Estimated by a model fitted to DFT

| Compound | Method | Separation work [J/m^2] |
|---|---|---|
| Pnma FeB(210) on P4/mbm V3B2(110) | surrogate r2SCAN+rVV10 | 4.76 |